Approximate values from a learned model for real and hypothetical materials.

ML-hybrid DFT (HSE06) run on manganese(II) diarsenate (space group P2_1/c, No. 14) finished: estimated energy band gap = 3.26 eV
ML-GW (G₀W₀@r2SCAN) run on AsLiMg (space group P4/nmm, No. 129) finished: estimated energy band gap = 2.47 eV
ML-hybrid DFT (HSE06) run on P4RuSi2W (space group I-42m, No. 121) finished: estimated energy band gap = 0.64 eV
ML-hybrid DFT (HSE06) run on F8MgNi3 (space group P1, No. 1) finished: estimated energy band gap = 6.00 eV
ML-DD-RSH-CAM with spin-orbit coupling run on CdAl4O7 (space group C2/c) finished: estimated energy band gap = 7.20 eV
ML-hybrid DFT (HSE06) run on K2ZnSiSe4 (space group P4/nbm) finished: estimated energy band gap = 3.18 eV
ML-hybrid DFT (HSE06) run on Cs9Mn2O8 (space group C2/c) finished: estimated energy band gap = 1.32 eV
ML-hybrid DFT (HSE06) run on Br2Cl4K2W (space group I4/m, No. 87) finished: estimated energy band gap = 1.51 eV
ML-hybrid DFT (HSE06) run on Co2CrK2S6 (space group C2/m, No. 12) finished: estimated energy band gap = 0.34 eV
ML-hybrid DFT (HSE06) run on Cr2Se6ZnZr (space group P-1, No. 2) finished: estimated energy band gap = 0.86 eV
ML-hybrid DFT (HSE06) run on F3MoNa3O3 (space group R3, No. 146) finished: estimated energy band gap = 5.54 eV
ML-G0W0 with spin-orbit coupling run on nickel(II) aluminate spinel finished: estimated energy band gap = 4.84 eV